Neural-network predictions (not calculations)

* Na (110)/Li2SiO3 (100) stack: ML-r2SCAN+rVV10 with HSE06 band edges electron injection barrier 1.7 eV
* Os (0001)/KCl (110) stack: ML-r2SCAN+rVV10 with HSE06 band edges electron injection barrier 2.9 eV
* Sn(100) on ZrSiO4(100) (zircon structure): ML-r2SCAN+rVV10 with HSE06 band edges electron injection barrier 1.9 eV
* Pd (111)/Li2CO3 (001) stack: ML-r2SCAN+rVV10 with HSE06 band edges electron injection barrier 4.6 eV
* Ca (001)/YPO4 (100) stack: ML-r2SCAN+rVV10 with HSE06 band edges electron injection barrier 2.2 eV
* La (111)/corundum-structured Ga2O3 (11−20) stack: ML-r2SCAN+rVV10 with HSE06 band edges electron injection barrier 0.1 eV
* Co (0001)/YVO4 (110) stack: ML-r2SCAN+rVV10 with HSE06 band edges electron injection barrier 0.4 eV
* Pb(111) on BeAl2O4(101) (olivine structure): ML-r2SCAN+rVV10 with HSE06 band edges electron injection barrier 4.5 eV
* K (110)/YAlO3 (100) stack: ML-r2SCAN+rVV10 with HSE06 band edges electron injection barrier 2.2 eV
* Pd (001)/rutile-structured TiO2 (110) stack: ML-r2SCAN+rVV10 with HSE06 band edges electron injection barrier 0.7 eV
* Ni(111) on WO3(001) (monoclinic tungsten trioxide structure): ML-r2SCAN+rVV10 with HSE06 band edges electron injection barrier 0.2 eV
* Ag (001)/corundum-structured Ga2O3 (01−12) stack: ML-r2SCAN+rVV10 with HSE06 band edges electron injection barrier 1.3 eV
* Rh (111)/Ca-terminated CaZrO3 (010) stack: ML-r2SCAN+rVV10 with HSE06 band edges electron injection barrier 2.4 eV
* CoAl(110) on Sc2Si2O7(111) (thortveitite structure): ML-r2SCAN+rVV10 with HSE06 band edges electron injection barrier 2.1 eV
* Ti (0001)/B2O3 (01−11) stack: ML-r2SCAN+rVV10 with HSE06 band edges electron injection barrier 3.2 eV
* Os (0001)/SrF2 (111) stack: ML-r2SCAN+rVV10 with HSE06 band edges electron injection barrier 3.8 eV
* CuAu (101)/zinc blende-structured SiC (110) stack: ML-r2SCAN+rVV10 with HSE06 band edges electron injection barrier 0.7 eV
* Ce (111)/AlF3 (11−20) stack: ML-r2SCAN+rVV10 with HSE06 band edges electron injection barrier 2.4 eV
* Ta (110)/LaAlO3 (10−10) stack: ML-r2SCAN+rVV10 with HSE06 band edges electron injection barrier 1.4 eV
* TiAl (101)/BeAl2O4 (100) stack: ML-r2SCAN+rVV10 with HSE06 band edges electron injection barrier 4.4 eV
* Hf (0001)/Mg2SiO4 (100) stack: ML-r2SCAN+rVV10 with HSE06 band edges electron injection barrier 2.3 eV
* Fe (110)/BaO (110) stack: ML-r2SCAN+rVV10 with HSE06 band edges electron injection barrier 0.1 eV
* CuZn (110)/BeO (11−20) stack: ML-r2SCAN+rVV10 with HSE06 band edges electron injection barrier 5.1 eV
* Mg (0001)/CaWO4 (001) stack: ML-r2SCAN+rVV10 with HSE06 band edges electron injection barrier 0.6 eV
* Sb (0001)/YF3 (111) stack: ML-r2SCAN+rVV10 with HSE06 band edges electron injection barrier 4.5 eV
* Au (001)/ScN (001) stack: ML-r2SCAN+rVV10 with HSE06 band edges electron injection barrier 0.2 eV
* Bi (0001)/BaO-terminated BaZrO3 (001) stack: ML-r2SCAN+rVV10 with HSE06 band edges electron injection barrier 2.8 eV
* Rh (001)/SnO2 (100) stack: ML-r2SCAN+rVV10 with HSE06 band edges electron injection barrier 0.1 eV
* Pb (111)/BaF2 (111) stack: ML-r2SCAN+rVV10 with HSE06 band edges electron injection barrier 3.4 eV
* TiN(001) on NaTaO3(001) (orthorhombic perovskite structure): ML-r2SCAN+rVV10 with HSE06 band edges electron injection barrier 0.0 eV
* Pt (001)/YF3 (001) stack: ML-r2SCAN+rVV10 with HSE06 band edges electron injection barrier 5.4 eV
* Ni (111)/LaAlO3 (10−10) stack: ML-r2SCAN+rVV10 with HSE06 band edges electron injection barrier 2.0 eV